A machine-learned model estimated all of the following values to approximate the stated functional; they are not calculations or measurements. Some random noise has been added.

Note on substitutional Be on the Te site immediately neighbouring one P atom in place of a host Mo atom in 1L-MoTe2: pair stabilization energy (energy saved by combining two neutral defects into a neutral complex) with estimated HSE06 hybrid DFT is 1.2 eV.
With exchange and correlation described by estimated HSE06 hybrid DFT, the binding energy (positive if they attract) (between neutral defects) for interstitial titanium next to a substitutional vanadium atom in diamond-cubic germanium (Fd-3m) is about 2.18 eV.
Question: For Ir(001) on LaAlO3(11-20) with Cl at a dose of 1.2e15 cm^-2 between them (remark: not checked against measurements), what is the relaxed separation energy per unit area in estimated r2SCAN meta-GGA? Answer: 0.70 J m-2.
For reference, the estimated HSE06 hybrid DFT binding energy of the complex (neutral pair from neutral constituents, positive means attraction) for the Sc-Cd pair (Sc(i)–Cd(Ga)) in beta-Ga2O3 is 4.6 eV.
In estimated r2SCAN meta-GGA, the segregation energy per atom (most stable interface position minus a position inside the semiconductor) associated with Sb occupying one Si site at the interface of Si(111) with an overlayer of CaGe2 (remark: an idealized interface) is -1.26 eV.
For the F-P pair (Fᵢ–P_O) in rutile SnO₂, the association energy for neutral pair from neutral constituents (> 0 is attractive) expected from estimated HSE06 hybrid DFT is 3.54 eV.
Based on estimated r2SCAN meta-GGA, the dopant segregation energy (positive if the dopant prefers the semiconductor interior to every interface site) for a single Mn interstitial located at the SiGe(110)/Pt2Si boundary (remark: an idealized interface) is estimated at -2.26 eV.
Within the estimated HSE06 hybrid DFT approximation, the binding energy E_b (neutral defects, > 0 is attractive) for the As–Zr complex (AsC–ZrSi) in 4H-SiC takes the value -0.48 eV.
Result for Sb occupying one Si site at the buried interface of LaGe (relaxed from COD 7222537)-covered Si(001) (remark: an idealized interface), estimated r2SCAN meta-GGA level, interface segregation energy: about -1.5 eV.
When a complex of a phosphorus dopant on a selenium site and a tellurium dopant on a selenium site in zinc(II) selenide is treated with estimated HSE06 hybrid DFT, the association energy (isolated defects minus complex) for neutral pair from neutral constituents is 0.7 eV.
Within estimated HSE06 hybrid DFT, the binding energy of the complex (positive if bound) for neutral pair from neutral constituents for the bromine-carbon pair (Br_Te–C_Te) in CdTe comes to about 1.23 eV.
Property: binding energy (positive if they attract) (between neutral defects); system: the (Vac_Be + Te_O) complex in bromellite (beryllium oxide); estimated HSE06 hybrid DFT value: 6.6 eV.
For Cr(110) on N-ended tungsten carbide-structured TaN(0001) with N at a coverage of 1/4 ML between them (remark: not checked against measurements), we find the estimated r2SCAN meta-GGA work of separation (relaxed separated slabs minus the joined interface, per unit area, with the impurity on its preferred side) to be 3.2 J m-2.
The estimated HSE06 hybrid DFT data give the E<sub>bind</sub> for neutral defects (positive means attraction) for the platinum–vacancy complex (Pt<sub>i</sub>–V<sub>B</sub>) in cubic boron arsenide as 5.24 eV.
Note that the estimated HSE06 hybrid DFT complex binding energy (neutral defects, isolated defects minus complex) for a fluorine–vacancy defect pair (F_i–V_Sc) in C-type scandium(III) oxide is about 1.03 eV.
Estimated r2SCAN meta-GGA puts the relaxed work of separation for the interface between Ga(010) and NiSi2(110) containing F at an areal density of 13.7 nm^-2 (remark: not checked against measurements) at 0.09 J m-2.
